Values estimated by a neural network for real and hypothetical materials (not simulated directly).

ML-r2SCAN+rVV10 shifted to the HSE06 gap run on rhombohedral Y₃Na₃GeSe₈ [R-3m, #166] finished: efficiency of an ideal solar cell 0.5 μm thick by direct absorption = 21 %
ML-r2SCAN meta-GGA run on tetragonal Sr₄As₂O [I4/mmm, #139] finished: hole polaron mass = 1.4 m_e
ML-r2SCAN meta-GGA run on monoclinic MgCu₂SiTeS₃ [Cm, #8] finished: largest clamped film e31f = 0.27 C/m²
ML-r2SCAN+U run on triclinic Th₃Cr₉As₃W₄O₃₈ [P-1, #2], at a temperature of 300 K finished: isochoric heat capacity = 2.6 MJ/(m³ K)
ML-r2SCAN+rVV10 run on cubic Cd₂Mg₂K₂Se₄S₃ [Ia-3, #206], at a temperature of 300 K finished: median lifetime (heat carriers) = 12 ps
ML-r2SCAN+rVV10 run on triclinic B₅H₁₅NO₇P₂ [P-1, #2] finished: distance to the next valence band = 0.02 eV
ML-HSE06 hybrid DFT run on cubic LiGaCr₄O₈ (lithium gallium chromium oxide) [F-43m, #216] finished: predicted least direct gap = 4.5 eV
ML-r2SCAN meta-GGA run on rhombohedral La-Ni-Ru-Ga compound LaNi₂RuGa₄ [R-3m, #166] finished: permittivity at 633 nm (ε1) = 0
ML-r2SCAN+rVV10 shifted to the HSE06 gap run on cubic Al₄SiSe₄ [Pa-3, #205] finished: refractive index at 589 nm = 2.8
ML-r2SCAN+rVV10 run on Ba2MnZrS5 [Cmc21] finished: mean phonon frequency = 177 cm-1
ML-r2SCAN meta-GGA run on hexagonal Y-Ag-Ga compound Y₄AgGa₃ [P6₃/mmc, #194], neutral gallium vacancy defect (Vac(Ga)), Ga-rich growth conditions finished: unrelaxed formation energy = 1.8 eV
ML-r2SCAN+rVV10 run on rhombohedral Pt₅Pd₄Zn₆Mg₂Ra₃ [R-3m, #166] finished: states at Fermi level = 0.33 per eV per atom
ML-r2SCAN meta-GGA run on orthorhombic Ca-La-Pt-Rh compound CaLaPtRh [Amm2, #38] finished: highest plasma frequency = 1.9 eV
ML-r2SCAN meta-GGA run on monoclinic Mg-Mn-Au compound Mg₅MnAu₆ [C2/m, #12] finished: colour CIELAB (L*) = 92
ML-r2SCAN meta-GGA run on hexagonal YNbGe₃ (yttrium niobium germanide) [P6₃/mmc, #194] finished: vibrational free energy (298 K) = -22 meV/atom
ML-r2SCAN meta-GGA run on triclinic La₂GeO₇Ti [P-1, #2] finished: ionic permittivity = 15